Machine-learning estimates, not calculations

Crystal & Method & Remark & Result \\
\hline
Au(001) on TaSi2(10−11) (C40 structure) & ML-predicted r²SCAN+rVV10 & this method has passed no lab check, and failed one on pairs that react & ideal work of separation (W_sep) 2.9 J/m2 \\
AgGaS₂(101) [I4̄2d]/SrZrO₃(001) [Pnma] stack & ML-predicted r²SCAN+rVV10 & - & separation work 1.2 J/m2 \\
Fm-3m Au(111) on Pnma Ru2Si(100) & ML-predicted r²SCAN+rVV10 & - & separation work 3 J/m2 \\
Hf₃Si₂(100) [P4/mbm]/RuP₂(010) [Pnnm] stack & ML-predicted r²SCAN+rVV10 & this method failed a lab check: work of separation & separation work 3.1 J/m2 \\
CaAg(010) [Cmcm]/GaAs(111)B [F4̄3m] stack & ML-predicted r²SCAN+rVV10 & this method failed a lab check: work of separation & separation work 1.7 J/m2 \\
SrSn(111) [Cmcm]/WP₂(010) [Cmc2₁] stack & ML-predicted r²SCAN+rVV10 & - & separation work 1.3 J/m2 \\
Cmcm ScSi(010) on Pm-3m YAg(110) & ML-predicted r²SCAN+rVV10 & - & separation work 1.9 J/m2 \\
WN(0001) [P6̄m2]/HgPo(110) [Fm3̄m] stack & ML-predicted r²SCAN+rVV10 & - & separation work 2.5 J/m2 \\
LuPd(100) [Pm3̄m]/PtSn₂(111) [Fm3̄m] stack & ML-predicted r²SCAN+rVV10 & - & separation work 2.4 J/m2 \\
Hf₃AlN(001) [Cmcm]/NiPS₃(001) [C2/m] stack & ML-predicted r²SCAN+rVV10 & this method failed a lab check: work of separation & separation work 2.6 J/m2 \\
TaO₂(100) [P4₂/mnm]/MgAg(110) [Pm3̄m] stack & ML-predicted r²SCAN+rVV10 & - & separation work 1 J/m2 \\
Ca(001) on HfC(001) (rock salt structure) & ML-predicted r²SCAN+rVV10 & this method has passed no lab check, and failed one on pairs that react & ideal work of separation (W_sep) 1.6 J/m2 \\
Na(110)–Ti₂N(110) interface & ML-predicted r²SCAN+rVV10 & this method has passed no lab check, and failed one on pairs that react & ideal work of separation (W_sep) 1.2 J/m2 \\
CuPd(110)–B-terminated AlB₂(0001) interface & ML-predicted r²SCAN+rVV10 & this method has passed no lab check, and failed one on pairs that react & ideal work of separation (W_sep) 3.3 J/m2 \\
Fd-3m Ge(100) on Fm-3m CaF2(110) & ML-predicted r²SCAN+rVV10 & - & separation work 0.5 J/m2 \\
Pd₂Ge(101̄0) [P6̄2m]/Ag(111) [Fm3̄m] stack & ML-predicted r²SCAN+rVV10 & - & separation work 2.3 J/m2 \\
NbN(101̄0) [P6̄m2]/YPt₂(111) [Fd3̄m] stack & ML-predicted r²SCAN+rVV10 & - & separation work 2.5 J/m2 \\
MoTe₂(001) [P2₁/m]/SnF₃(110) [Fm3̄m] stack & ML-predicted r²SCAN+rVV10 & this method failed a lab check: work of separation & separation work 0.2 J/m2 \\
Pm-3m LuPd(100) on Fd-3m ZrW2(100) & ML-predicted r²SCAN+rVV10 & - & separation work 3.8 J/m2 \\
TiN(001) on TiB(101) (FeB structure) & ML-predicted r²SCAN+rVV10 & this method has passed no lab check, and failed one on pairs that react & ideal work of separation (W_sep) 2.6 J/m2 \\
TiSi₂(001) [Fddd]/BeSiN₂(100) [Pna2₁] stack & ML-predicted r²SCAN+rVV10 & this method failed a lab check: work of separation & separation work 2.7 J/m2 \\
SrBi₂Ta₂O₉(100) [Cmc2₁]/SnF₃(100) [Fm3̄m] stack & ML-predicted r²SCAN+rVV10 & - & separation work 0.8 J/m2 \\
R-3m CuRhO2(10-14) on P42/m PdS(110) & ML-predicted r²SCAN+rVV10 & - & separation work 0.9 J/m2 \\
P63/mmc Ti2AlC(0001) on P21/c Sr2B2O5(001) & ML-predicted r²SCAN+rVV10 & this method failed a lab check: work of separation & separation work 1.4 J/m2 \\
Nb₆C₅(111̄) [C2/m]/MgB₂(101̄1) [P6/mmm] stack & ML-predicted r²SCAN+rVV10 & - & separation work 2.7 J/m2 \\
Pd₃Sn(110) [Pm3̄m]/ZnSnP₂(110) [I4̄2d] stack & ML-predicted r²SCAN+rVV10 & this method failed a lab check: work of separation & separation work 2.3 J/m2 \\
Ta(110) [Im3̄m]/TlInS₂(101̄0) [P6₃/mmc] stack & ML-predicted r²SCAN+rVV10 & this method failed a lab check: work of separation & separation work 2.1 J/m2 \\
CaGeN₂(110) [I4̄2d]/InSe(0001) [R3m] stack & ML-predicted r²SCAN+rVV10 & - & separation work 0.4 J/m2 \\
Ag(110) [Fm3̄m]/Fe₂B(101) [I4/mcm] stack & ML-predicted r²SCAN+rVV10 & - & separation work 2.3 J/m2 \\
Fd-3m La2Zr2O7(110) on F-43m HfPdSn(110) & ML-predicted r²SCAN+rVV10 & - & separation work 1.3 J/m2 \\
Ru(101̄0) [P6₃/mmc]/TaON(100) [P2₁/c] stack & ML-predicted r²SCAN+rVV10 & this method failed a lab check: work of separation & separation work 1.7 J/m2 \\
MgTe(101̄0) [P6₃mc]/Ga₂O₃(101̄1) [R3̄c] stack & ML-predicted r²SCAN+rVV10 & - & separation work 1.3 J/m2 \\